Estimates, from a fitted model

compound | ML-estimated Debye temperature θ_D [K]
GeCo₃O, 340
SrAs₂Ir₂, 200
LiSiNi₂, 460
BiCaLi, 230
Pd₃Ta₄Ge₁₆, 350
Pd₃GaCs₂S₆, 170
Zr₂Ni₀.₃Fe₀.₇, 250
Nb₀.₇Zr₀.₃, 210
Sn₂Zn₃Te₆, 180
Ru₀.₈Rh₀.₂, 510
Al₂Ge₃Ru₃, 410
Sr₄Ta₂O₉, 370
SmRh₀.₉Ir₀.₁Si₃ (#107), 390
BaGe3As, 250
LaSi₂Rh₂, 360
Te₄PdS, 170
W₂Ir₄Te₈, 180
SrCu₂As₁.₅₅Sb₀.₄₅, 230
Bi₂GaCs₂ (#63), 100
NiRuCoSi (#216), 400
Zn₂Na₃SbO₆, 480
NiTl₂SeS, 140
LaMgSbO, 300
Fe₅Sm₃O₁₂, 500
CoSbSe, 370
HgPrRbSe₃, 160
Tm₂B₅O₃, 580
SrCs₂As₂ (#139), 140
CaNiSi (I41md), 350
Cu₄LuNd, 210
AsBaKRu2, 180
B₂Fe₅O, 530